* boron carbide (B4C) (#166), (01-12) slab, from the bulk band edges: ML-HSE06 hybrid DFT electron affinity 3.58 eV
* Ca2P6O11 (P1): ML-r2SCAN meta-GGA electronic polarisability 28.8 Å³ per formula unit